ML estimates for known or invented materials

compound, space group, method, result
Bi2MgO4, No. 12, ML-r2SCAN shifted to the HSE06 gap, direct-transition absorption onset at α = 10 × 10⁴ cm⁻¹ 4.25 eV
Rh6In2C, No. 123, ML-DFT-r2SCAN, 12 component of the elastic stiffness tensor in Voigt notation 148 GPa
K5Na3Ca2Hg3Bi5, P21, ML-r2SCAN+rVV10, cohesive energy per atom 2.12 eV/atom
Ag3MnBr2F6, C2/m, ML-DFT-r2SCAN, electronic density of states at the Fermi level N(EF) 0.398 per eV per atom
RbSiIO6, No. 149, ML-DFT-r2SCAN, 12 component of the elastic stiffness tensor in Voigt notation 85 GPa
SiGe3Sb16Te32, No. 194, ML-DFT-r2SCAN, DOS at EF 0.106 per eV per atom
film of NbB2 (11-20) (P6/mmm) on BiPO4 (10-10) (P3_121), -, ML-r2SCAN+rVV10, interface dipole -0.82 eV
N4MgRu3, No. 123, ML-DFT-r2SCAN, spectral width of the hyperbolic regime 0.177 eV